Approximate values: calculated results with some random noise added.

Method: approximate r²SCAN+rVV10; property: unrelaxed work of separation; structure: monolayer phosphorene on a VS₂ electrode; value: about 0.5 J/m².
The binding energy (positive if they attract) (Al_Ga(0) + Fe_Ga(-1) → Al_Ga–Fe_Ga(-1)) that approximate PBE0 assigns to the complex formed by substitutional Al on the Ga site and substitutional Fe on the Ga site in beta-gallium(III) oxide (C2/m) is about 0.22 eV.
Using approximate r²SCAN+rVV10 with HSE06 band edges, we find that the conduction offset (film less substrate) for Cm AlGa3N4(010) [wurtzite (11-20)] on Cmcm Ta3N5(110) is 0.98 eV.
Here the top of the highest hop in which the guest moves for S migration by the vacancy mechanism in SiC (F-43m, 3C, on Si's site, paired with a vacancy of Si, charge +1, unpaired electrons: 1) is given by approximate DFT-r2SCAN as 1.7 eV.
Note that the approximate DFT-r2SCAN segregation energy at the deepest site for Na in the Pt matrix (T = 550 K) is about -0.89 eV.
